Surrogate-model predictions

[ML-estimated HSE] α-aluminum oxide, O(i)–Ba(Al) pair: binding energy (positive if they attract) (Ba_Al(0) + O_i(0) → Ba_Al–O_i(0)) = 1.42 eV
[ML-predicted HSE] HfSiO4 (hafnium orthosilicate) (space group I41/amd), F(i)–Al(Si) pair: binding energy (positive if they attract) (Fermi level at the valence band's top) = 0.83 eV
[ML-estimated HSE] HfZrO4 (space group Pc), Mn on Hf's site next to Se on O's site, an ordered alloy: binding energy (positive if they attract) (Mn_Hf(-3) + Se_O(0) → Mn_Hf–Se_O(-3)) = 0.92 eV
[surrogate HSE] 2H-WS2 (space group P63/mmc), Te on S's site next to interstitial H: binding energy (positive if they attract) (Te_S(0) + H_i(+1) → Te_S–H_i(+1)) = 0.11 eV